Estimates for ideal, clean interfaces

1. Ti$_{2}$N(110)/Ta$_{2}$O$_{5}$(100): estimated r²SCAN+rVV10 (remark: this method failed a lab check: work of separation) W$_{sep}$ 2.86 J/m^2
2. Pd$_{3}$S(110)/HgPo(110): estimated r²SCAN+rVV10 W$_{sep}$ 2.15 J/m^2
3. WB(001)/Bi(0001): estimated r²SCAN+rVV10 W$_{sep}$ 1 J/m^2
4. Ti$_{2}$C(100)/ScPtSb(100): estimated r²SCAN+rVV10 (remark: this method failed a lab check: work of separation) W$_{sep}$ 2.55 J/m^2
5. R-3m Pt3Te4(0001) on R3m GeTe(11-20): estimated r²SCAN+rVV10 (remark: this method failed a lab check: work of separation) W$_{sep}$ 0.44 J/m^2
6. Pt$_{2}$Si(100)/orthorhombic SrZrO$_{3}$(001): estimated r²SCAN+rVV10 (remark: this method failed a lab check: work of separation) W$_{sep}$ 1.37 J/m^2
7. TiN(001) in contact with Ti-terminated CaTiO$_{3}$(010): estimated r²SCAN+rVV10 (remark: this method failed a lab check: a work of adhesion's change between two substrates) W$_{sep}$ 2.15 J/m^2
8. P63/mmc V2GaC(0001) on Cmcm Pd3S(001): estimated r²SCAN+rVV10 W$_{sep}$ 4.06 J/m^2
9. La$_{4}$Ti$_{3}$O$_{12}$(10$\bar{1}$4)/GaP(100): estimated r²SCAN+rVV10 W$_{sep}$ 1.37 J/m^2
10. P63/mmc TaS2(0001) on R-3m Bi4Se3(0001): estimated r²SCAN+rVV10 W$_{sep}$ 0.45 J/m^2
11. InBr(010)/La$_{2}$SiO$_{5}$(010): estimated r²SCAN+rVV10 W$_{sep}$ 0.58 J/m^2
12. ZrW$_{2}$(110)/HoRh(110): estimated r²SCAN+rVV10 W$_{sep}$ 3.68 J/m^2
13. ZrTe$_{5}$(010)/NiAs(10$\bar{1}$1): estimated r²SCAN+rVV10 W$_{sep}$ 0.74 J/m^2
14. ZrTe$_{3}$(001)/RhTe(10$\bar{1}$0): estimated r²SCAN+rVV10 W$_{sep}$ 0.39 J/m^2
15. Pt(111)/HfB$_{2}$(0001): estimated r²SCAN+rVV10 W$_{sep}$ 6.33 J/m^2
16. WC(10$\bar{1}$0)/Ca$_{2}$GeO$_{4}$(100): estimated r²SCAN+rVV10 (remark: this method failed a lab check: work of separation) W$_{sep}$ 0.62 J/m^2